Estimates from a network trained on simulations for known or invented materials.

Q: What does ML-r2SCAN+rVV10 give for monolayer GaS on AuIn2(111)?
A: The unrelaxed work of separation W_sep is 0.3 J/m^2.

Q: What does ML-r2SCAN give for NiZrSi₃O₉ [P6̄c2, #188] (remark: without LO-TO splitting)?
A: The maximum zone-center phonon frequency (no LO-TO splitting) is 1147 cm-1.